Machine-learning estimates, not calculations

## cubic YZn(100)/monoclinic Nb6C5(11-1)
ML-predicted r2SCAN+rVV10 results
ideal work of separation: 3.37 J m-2

## monoclinic AlGa3N4(010) [wurtzite (11-20)]/TiO2(112) (I41/amd)
ML-predicted r2SCAN+rVV10 results
ideal work of separation: 2.11 J m-2

## P6/mmm Li3N(11-20) on I4/mmm Bi2O2Se(101)
ML-predicted r2SCAN+rVV10 results
ideal work of separation: 1.81 J m-2

## rhombohedral trifluoride-type AlF3(01−12) covered by Ba(110)
ML-predicted r2SCAN+rVV10 results
remark: this method failed a lab check: a work of adhesion's change between two substrates
ideal work of separation: 0.92 J m-2

## Fm-3m LaS(100) on P-3m1 HfS2(0001)
ML-predicted r2SCAN+rVV10 results
remark: this method failed a lab check: work of separation
ideal work of separation: 1.23 J m-2

## P6/mmm ThNi2(0001) on P213 PtAl(100)
ML-predicted r2SCAN+rVV10 results
ideal work of separation: 3.59 J m-2

## cubic AgI(110)/orthorhombic Ag2GeO3(011)
ML-predicted r2SCAN+rVV10 results
ideal work of separation: 0.92 J m-2

## hexagonal PtSn(10-10)/cubic ThRh3(100)
ML-predicted r2SCAN+rVV10 results
ideal work of separation: 3.6 J m-2

## cubic LuMg(100)/tetragonal Co2B(101)
ML-predicted r2SCAN+rVV10 results
ideal work of separation: 3.79 J m-2

## hexagonal ThNi2(10-10)/cubic GaP(110)
ML-predicted r2SCAN+rVV10 results
remark: this method failed a lab check: work of separation
ideal work of separation: 2.88 J m-2

## tetragonal ZrSiSe(001)/hexagonal Ru(0001)
ML-predicted r2SCAN+rVV10 results
ideal work of separation: 1.84 J m-2

## P-3m1 TiSe2(0001) on R-3m BaSiF6(11-20)
ML-predicted r2SCAN+rVV10 results
remark: this method failed a lab check: work of separation
ideal work of separation: 0.21 J m-2

## cubic SrMnO3(100)/tetragonal HfO2(100)
ML-predicted r2SCAN+rVV10 results
ideal work of separation: 2.17 J m-2

## Im-3m W(100) on R-3 BiI3(0001)
ML-predicted r2SCAN+rVV10 results
remark: this method failed a lab check: work of separation
ideal work of separation: 1.43 J m-2

## P6/mmm NdGa2(0001) on Pmmn Cu3Sn(100)
ML-predicted r2SCAN+rVV10 results
ideal work of separation: 2.39 J m-2

## Fm-3m TiC(100) on Fm-3m HoTe(100)
ML-predicted r2SCAN+rVV10 results
ideal work of separation: 1.37 J m-2

## orthorhombic VB(010)/rhombohedral Ti8C5(01-12)
ML-predicted r2SCAN+rVV10 results
ideal work of separation: 6.07 J m-2

## Im-3m Mo(100) on Pbca HfO2(001)
ML-predicted r2SCAN+rVV10 results
remark: this method failed a lab check: work of separation
ideal work of separation: 2.21 J m-2

## Pmmn Cu3Al(001) on I41/amd YVO4(110)
ML-predicted r2SCAN+rVV10 results
remark: this method failed a lab check: work of separation
ideal work of separation: 0.8 J m-2

## Fm-3m Au(110) on I4/m Ti5Te4(100)
ML-predicted r2SCAN+rVV10 results
ideal work of separation: 1.12 J m-2

## monoclinic GdTaO4(001)/orthorhombic Ag2O3(010)
ML-predicted r2SCAN+rVV10 results
ideal work of separation: 1.69 J m-2

## orthorhombic PtGe2(010)/cubic NdTe(100)
ML-predicted r2SCAN+rVV10 results
ideal work of separation: 1.38 J m-2

## orthorhombic Ru2Si(100)/cubic Rh2P(110)
ML-predicted r2SCAN+rVV10 results
ideal work of separation: 3.76 J m-2

## cubic Ni(111)/tetragonal BaTiO3(110)
ML-predicted r2SCAN+rVV10 results
remark: this method failed a lab check: work of separation
ideal work of separation: 1.24 J m-2

## monoclinic GdNbO4(110)/trigonal Pr2O2S(01-11)
ML-predicted r2SCAN+rVV10 results
ideal work of separation: 1.12 J m-2

## Fd-3m Si(100) on Fd-3m Ge(100)
ML-predicted r2SCAN+rVV10 results
ideal work of separation: 2.23 J m-2

## cubic HoMg(110)/cubic Ag(111)
ML-predicted r2SCAN+rVV10 results
ideal work of separation: 2.21 J m-2

## Pnma Ru2Si(001) on Pnma PtSi(101)
ML-predicted r2SCAN+rVV10 results
ideal work of separation: 3.44 J m-2

## tetragonal ZnSnAs2(110)/tetragonal KInTe2(110)
ML-predicted r2SCAN+rVV10 results
ideal work of separation: 0.91 J m-2

## hexagonal TiB2(0001)/cubic GaAs(111)A
ML-predicted r2SCAN+rVV10 results
remark: this method failed a lab check: work of separation
ideal work of separation: 3.37 J m-2

## tetragonal Mo2N(001)/cubic KCl(100)
ML-predicted r2SCAN+rVV10 results
remark: this method failed a lab check: work of separation
ideal work of separation: 0.62 J m-2

## cubic Cu3Au(111)/trigonal CaMg2As2(0001)
ML-predicted r2SCAN+rVV10 results
remark: this method failed a lab check: work of separation
ideal work of separation: 1.4 J m-2